A fitted model's guesses for known or invented materials

With ML-r²SCAN+D3, we obtain for glassy Ga7As9Sb13S71 (remark: a learned potential made the glass) a formation energy of -0.1 eV/atom.
Calculations on glassy (TiO2)0.621(Ta2O5)0.317(Y2O3)0.062 with ML-r2SCAN meta-GGA (remark: a learned potential made the glass) yield a formation energy of -2.8 eV/atom.
Calculations on amorphous Ge22Se78 with ML-r²SCAN+D3 (remark: a learned potential made the glass) yield a formation energy of -0.1 eV/atom.
Calculations on glassy La0.5Si0.26Mg0.24O0.919N0.394 with ML-r2SCAN meta-GGA (remark: a learned potential made the glass) yield a formation energy of -2.7 eV/atom.